Rough figures, taken from calculations and perturbed at random

monoclinic hafnium dioxide (P2$_1$/c, no. 14), defect pair of a S-for-O substitution and the H interstitial (S$_{O}$–H$_{i}$) by approximate hybrid DFT (HSE06) (remark: a level of S_O–H_i may be missing) => transition level (3+/+) above E$_v$ 2.13 eV